These calculated values have been blurred a little, so none is exact

{"compound": "rhombohedral LaAlO3", "system": "complex of strontium substituting for lanthanum and the aluminum vacancy", "method": "approximate HSE06", "remark": "the host may rearrange around Sr_La–v_Al(+1); a lower state of Sr_La–v_Al(+1) may be missing; the host may rearrange around Sr_La–v_Al(0)", "+1/0 level relative to the VBM [eV]": 0.6}
{"compound": "litharge-type SnO", "system": "nearest-neighbor pair of substitutional gallium on the tin sublattice and gallium substituting for tin", "method": "approximate HSE06", "(+2/0) level measured from the valence band maximum [eV]": 0.74}
{"compound": "HfZrO4", "space_group": "Pc", "system": "N-on-O substitution as a nearest neighbour of one C atom in place of a host O atom, an ordered alloy", "method": "approximate HSE06", "remark": "a level of C_O–N_O may be missing", "E(+3/+1) − E_VBM [eV]": 3.4}
{"compound": "InGaZnO4", "space_group": "P2/m", "system": "complex of the Mg_Zn substitutional defect and one N atom in place of a host O atom at nearest-neighbour separation, an ordered alloy", "method": "approximate HSE06", "remark": "Mg_Zn–N_O(+5) has rearranged away from the named sites; Mg_Zn–N_O(+5) may not be converged; Mg_Zn–N_O(+4) has rearranged away from the named sites; Mg_Zn–N_O(+4) may not be converged", "transition level above valence band (+5/+4) [eV]": 0.41}
{"compound": "4H-SiC", "system": "nearest-neighbour pair of Cl at a site normally held by C and C substituting for Si", "method": "approximate HSE06", "remark": "C_Si–Cl_C can rearrange into a lower defect", "transition level above valence band (+1/0) [eV]": 2.31}
{"compound": "ZB GaAs", "system": "substitutional S on the As site immediately neighbouring As at a site normally held by Ga", "method": "approximate HSE06", "remark": "at or just beyond a band edge in HSE06", "transition level above valence band (+1/-1) [eV]": 1.65}
{"compound": "cubic diamond (C)", "system": "magnesium substituting for carbon", "method": "approximate HSE06", "location of ε(+1/0) above the valence band edge [eV]": 1.59}
{"compound": "zinc-blende GaP", "space_group": "F-43m", "system": "Ga vacancy beside substitutional Si on the Ga sublattice", "method": "approximate HSE06", "remark": "Si_Ga–v_Ga can rearrange into a lower defect", "-1/-2 charge-state transition energy above the VBM [eV]": 0.72}